# Properties predicted by machine learning for known or invented materials (not simulated directly)

La2CoCuGa6 in R-3m was studied in ML-r2SCAN, where its absorption cross section per unit volume of a small sphere in water from 700 to 1350 nm equals 4.09 μm²/μm³.
Within ML-r2SCAN+U, MgFeHf4O10 in Amm2 is found to have a C$_{13}$ of 126 GPa.
AlGeTe$_{3}$ in P$\bar{3}$1m, No. 162 was studied in ML-r2SCAN+rVV10, where its phonon free energy at 50 K equals 25.4 meV atom⁻¹.
Within ML-r2SCAN+rVV10 shifted to the HSE06 gap, LiKSiSe$_{3}$ in P$\bar{1}$, No. 2 is found to have a RI (long-wavelength limit) of 2.12.
Within ML-r2SCAN+rVV10, Ti$_{0.54}$La$_{0.31}$Nb$_{0.08}$Ga$_{0.07}$O$_{1.85}$ glass (remark: a learned potential made the glass) is found to have a ⟨CN_cation⟩ of 6.18.
CdNaAsO$_{4}$ in Pnma, No. 62 was studied in ML-r2SCAN shifted to the HSE06 gap with spin–orbit coupling, where its optical constant n at 589 nm equals 1.76.
YIr2AlB in Cmcm was studied in ML-r2SCAN, where its lowest plasma frequency ω$_{p}$ equals 3.01 eV.
Within ML-r2SCAN, Ta$_{3}$Rh$_{6}$MgSi in F$\bar{4}$3m, No. 216 is found to have a C$_{11}$ of 294 GPa.
Within ML-r2SCAN, Rh$_{9}$Mn$_{2}$Mo in Cm, No. 8 is found to have a spin polarization P at the Fermi energy of 11 %.
Ga$_{2}$ZnIr$_{2}$NiHf$_{3}$ in R3m, No. 160 was studied in ML-r2SCAN, where its width of the energy range where the principal components of Re ε differ in sign equals 0.000 eV.
C$_{14}$H$_{12}$CdN$_{4}$OS$_{2}$ in C2/c, No. 15 (at 300 kelvin) was studied in ML-r2SCAN, where its percent of lattice heat conduction due to interband phonon tunneling equals 31.5.
Within ML-r2SCAN, Rh$_{8}$Pt$_{4}$In$_{24}$Mg$_{3}$ in P1, No. 1 is found to have an average interband ε₂ between 800 and 2500 nm of 42.2.
Within ML-HSE06, Zn$_{3}$Sb$_{4}$O$_{6}$F$_{6}$(02$\bar{2}$1) surface in R3, No. 146 (from the bulk band edges) is found to have a CBM depth below vacuum of 2.78 eV.
GaMgV in P$\bar{6}$2m, No. 189 was studied in ML-r2SCAN, where its net magnetization equals 0.003 T.
zircon-type CaCrO$_{4}$(100) covered by rhombohedral ZnTiO$_{3}$(0001) was studied in ML-r2SCAN+rVV10, where its dipole-induced potential shift at the interface equals 0.10 eV.
AuNiY$_{2}$C in P4/mmm, No. 123 was studied in ML-r2SCAN, where its absorption cross section per unit volume of a small sphere in water from 700 to 1350 nm equals 8.7 μm²/μm³.
Within ML-r2SCAN, WCoSn in F-43m (at 300 K) is found to have a percent of lattice heat conduction due to interband phonon tunneling of 1.6.
Within ML-r2SCAN with spin–orbit coupling, K$_{6}$As$_{6}$PdAu$_{2}$ in Cmcm, No. 63 is found to have a valence-band spin splitting of 0.00 meV.
Within ML-r2SCAN, Au$_{2}$ZnLa in P$\bar{1}$, No. 2 is found to have a B of 83 GPa.
Within ML-r2SCAN, Rh$_{3}$GdBa$_{4}$Se$_{12}$ in C2/m, No. 12 is found to have a volumetric mass density of 6.29 g cm⁻³.
Within ML-r2SCAN shifted to the HSE06 gap, EuRbS$_{2}$ in P6$_{3}$/mmc, No. 194 is found to have an optical constant n at 589 nm of 2.37.
Within ML-r2SCAN+rVV10 with HSE06 band edges, substitutional Tb on the Ba site in SrBaGeTe$_{4}$ in P6$_{3}$mc, No. 186 (remark: further charges may be stable; 4f levels left out) is found to have a trap depth E$_{c}$ − E$_{t}$ (0/1+) of 0.06 eV.
Within ML-r2SCAN, CoFeCu$_{2}$ in Amm2, No. 38 is found to have a spectral reflectance R(λ) at 450 nm of 58.2 %.
Within ML-r2SCAN+U, Os$_{2}$NiSr$_{3}$O$_{9}$ in P$\bar{3}$m1, No. 164 is found to have an in-plane electron effective mass m*$_{ab}$ of 3.7 mₑ.